Machine-learning estimates, not calculations

estimated r2SCAN+rVV10 predicts that TbVO₄ (110) (I4₁/amd) on top of TbPO₄ (100) (I4₁/amd) has a work of separation of 0.88 J/m2. estimated r2SCAN+rVV10 gives PdTe₂ (0001) (P-3m1) on top of Ga (111) (Cmce) a work of separation of 1.04 J/m2.